Crystal  Method  Remark  Result
In0.375Ga0.625As0.5P0.5/InAlAs (In content 93.75%) heterojunction, coherently strained to (001)-oriented GaSb  ML-HSE06 + SOC  this method failed a lab check  barrier height for holes going from In0.375Ga0.625As0.5P0.5 to In0.9375Al0.0625As 0.15 eV
Cd0.125Zn0.875O/Al0.125Ga0.875N on GaN(0001)  ML-HSE06 + SOC  this method failed a lab check  barrier height for holes going from Cd0.125Zn0.875O to Al0.125Ga0.875N 0.26 eV
In0.5625Ga0.4375As/Cd0.375Mg0.625S0.625Se0.125Te0.25 on InP(001)  ML-HSE06 + SOC  this method failed a lab check  barrier height for holes going from In0.5625Ga0.4375As to Cd0.375Mg0.625S0.625Se0.125Te0.25 0.96 eV
In0.3125Ga0.6875As0.5Sb0.5/InAsP (P content 81.25%) heterojunction, coherently strained to (001)-oriented In0.875Al0.125As  ML-HSE06 + SOC  this method failed a lab check  barrier height for holes going from In0.3125Ga0.6875As0.5Sb0.5 to InAs0.1875P0.8125 0.62 eV
InP/In0.9375Ga0.0625As0.125P0.875 on GaAs(001)  ML-HSE06 + SOC  this method failed a lab check  barrier height for holes going from InP to In0.9375Ga0.0625As0.125P0.875 -0.08 eV
In0.25Al0.75P0.875Sb0.125/Zn0.5625Mg0.4375S0.75Se0.25 heterojunction, coherently strained to (001)-oriented In0.375Al0.625As  ML-HSE06 + SOC  this method failed a lab check  barrier height for holes going from In0.25Al0.75P0.875Sb0.125 to Zn0.5625Mg0.4375S0.75Se0.25 1.20 eV
ZnS0.6875Te0.3125/Al0.75Ga0.25As on Si(001)  ML-HSE06 + SOC  this method failed a lab check  barrier height for holes going from ZnS0.6875Te0.3125 to Al0.75Ga0.25As -0.24 eV
ZnTe/Hg0.6875Zn0.25Cd0.0625Se on Zn0.6875Cd0.3125Se(110)  ML-HSE06 + SOC  this method failed a lab check  barrier height for holes going from ZnTe to Hg0.6875Zn0.25Cd0.0625Se 0.41 eV
In0.375Al0.4375Ga0.1875As/HgMgS (Hg content 62.5%) heterojunction, coherently strained to (001)-oriented AlAs0.75Sb0.25  ML-HSE06 + SOC  this method failed a lab check  barrier height for holes going from In0.375Al0.4375Ga0.1875As to Hg0.625Mg0.375S 0.89 eV
In0.625Al0.0625Ga0.3125P/ZnCdTe (Zn content 81.25%) heterojunction, coherently strained to (001)-oriented GaSb  ML-HSE06 + SOC  this method failed a lab check  barrier height for holes going from In0.625Al0.0625Ga0.3125P to Zn0.8125Cd0.1875Te -0.08 eV
AlGaAs (Al content 43.75%)/InAsP (P content 93.75%) heterojunction, coherently strained to (110)-oriented GaAs  ML-HSE06 + SOC  this method failed a lab check  barrier height for holes going from Al0.4375Ga0.5625As to InAs0.0625P0.9375 -0.07 eV
In0.125Al0.4375Ga0.4375N/AlN heterojunction, coherently strained to (0001)-oriented In0.0625Al0.9375N  ML-HSE06 + SOC  this method failed a lab check  barrier height for holes going from In0.125Al0.4375Ga0.4375N to AlN 0.63 eV
Zn0.6875Mg0.3125Se0.0625Te0.9375/In0.875Ga0.125As0.8125Sb0.1875 heterojunction, coherently strained to (110)-oriented GaSb  ML-HSE06 + SOC  this method failed a lab check  barrier height for holes going from Zn0.6875Mg0.3125Se0.0625Te0.9375 to In0.875Ga0.125As0.8125Sb0.1875 -0.52 eV
Al0.0625Ga0.9375As0.5625Sb0.4375/Si heterojunction, coherently strained to (110)-oriented Si0.875Sn0.125  ML-HSE06 + SOC  this method failed a lab check  barrier height for holes going from Al0.0625Ga0.9375As0.5625Sb0.4375 to Si 0.75 eV
Zn0.0625Mg0.9375S0.4375Se0.5625/AlAsP (P content 31.25%) heterojunction, coherently strained to (001)-oriented ZnS0.3125Te0.6875  ML-HSE06 + SOC  this method failed a lab check  barrier height for holes going from Zn0.0625Mg0.9375S0.4375Se0.5625 to AlAs0.6875P0.3125 -1.57 eV
InGaP (In content 50%)/GaAsSb (Sb content 25%) heterojunction, coherently strained to (001)-oriented In0.5Al0.5As  ML-HSE06 + SOC  this method failed a lab check  barrier height for holes going from In0.5Ga0.5P to GaAs0.75Sb0.25 -0.57 eV
Al0.625Ga0.375P0.625Sb0.375/In0.4375Ga0.5625As0.9375Sb0.0625 on In0.125Al0.875As(110)  ML-HSE06 + SOC  this method failed a lab check  barrier height for holes going from Al0.625Ga0.375P0.625Sb0.375 to In0.4375Ga0.5625As0.9375Sb0.0625 -0.30 eV
InGaSb (In content 18.75%)/AlPSb (Sb content 87.5%) heterojunction, coherently strained to (001)-oriented Al0.8125Ga0.1875Sb  ML-HSE06 + SOC  this method failed a lab check  barrier height for holes going from In0.1875Ga0.8125Sb to AlP0.125Sb0.875 0.51 eV
InAlAs (In content 18.75%)/AlGaAs (Al content 6.25%) heterojunction, coherently strained to (001)-oriented GaAs  ML-HSE06 + SOC  this method failed a lab check  barrier height for holes going from In0.1875Al0.8125As to Al0.0625Ga0.9375As -0.35 eV
AlAsP (P content 31.25%)/In0.25Al0.75As0.625Sb0.375 heterojunction, coherently strained to (001)-oriented InP  ML-HSE06 + SOC  this method failed a lab check  barrier height for holes going from AlAs0.6875P0.3125 to In0.25Al0.75As0.625Sb0.375 -0.55 eV
Ge/In0.25Al0.75P on Si0.5Ge0.5(001)  ML-HSE06 + SOC  this method failed a lab check  barrier height for holes going from Ge to In0.25Al0.75P 1.53 eV
Si/Si0.34375Ge0.625Sn0.03125 on Si0.15625Ge0.84375(001)  ML-HSE06 + SOC  this method failed a lab check  barrier height for holes going from Si to Si0.34375Ge0.625Sn0.03125 -0.34 eV
AlGaSb (Al content 12.5%)/InGaSb (In content 25%) heterojunction, coherently strained to (001)-oriented Al0.8125Ga0.1875Sb  ML-HSE06 + SOC  this method failed a lab check  barrier height for holes going from Al0.125Ga0.875Sb to In0.25Ga0.75Sb -0.09 eV
In0.375Al0.625P/Zn0.5625Cd0.4375S0.875Te0.125 on Ge(110)  ML-HSE06 + SOC  this method failed a lab check  barrier height for holes going from In0.375Al0.625P to Zn0.5625Cd0.4375S0.875Te0.125 0.29 eV
In0.8125Ga0.1875As/In0.0625Al0.625Ga0.3125As0.4375Sb0.5625 on Al0.5625Ga0.4375As0.25Sb0.75(001)  ML-HSE06 + SOC  this method failed a lab check  barrier height for holes going from In0.8125Ga0.1875As to In0.0625Al0.625Ga0.3125As0.4375Sb0.5625 -0.15 eV
CdMgSe (Cd content 81.25%)/In0.5625Al0.0625Ga0.375As heterojunction, coherently strained to (110)-oriented GaSb  ML-HSE06 + SOC  this method failed a lab check  barrier height for holes going from Cd0.8125Mg0.1875Se to In0.5625Al0.0625Ga0.375As -1.07 eV
CdMgTe (Cd content 75%)/MgTe heterojunction, coherently strained to (001)-oriented CdTe  ML-HSE06 + SOC  this method failed a lab check  barrier height for holes going from Cd0.75Mg0.25Te to MgTe 0.51 eV
AlGaN (Al content 25%)/InGaN (In content 12.5%) heterojunction, coherently strained to (0001)-oriented GaN  ML-HSE06 + SOC  this method failed a lab check  barrier height for holes going from Al0.25Ga0.75N to In0.125Ga0.875N -0.35 eV
AlPSb (Sb content 75%)/ZnSSe (Se content 75%) heterojunction, coherently strained to (110)-oriented GaSb  ML-HSE06 + SOC  this method failed a lab check  barrier height for holes going from AlP0.25Sb0.75 to ZnS0.25Se0.75 0.85 eV
InGaP (In content 62.5%)/AlGaSb (Al content 75%) heterojunction, coherently strained to (110)-oriented In0.425Ga0.575As  ML-HSE06 + SOC  this method failed a lab check  barrier height for holes going from In0.625Ga0.375P to Al0.75Ga0.25Sb -1.03 eV
AlAsSb (Sb content 31.25%)/Al0.625Ga0.375As0.375P0.625 heterojunction, coherently strained to (110)-oriented GaAs  ML-HSE06 + SOC  this method failed a lab check  barrier height for holes going from AlAs0.6875Sb0.3125 to Al0.625Ga0.375As0.375P0.625 0.64 eV
SiGe (Ge content 68.75%)/SiGe (Ge content 62.5%) heterojunction, coherently strained to (001)-oriented Ge  ML-HSE06 + SOC  this method failed a lab check  barrier height for holes going from Si0.3125Ge0.6875 to Si0.375Ge0.625 0.03 eV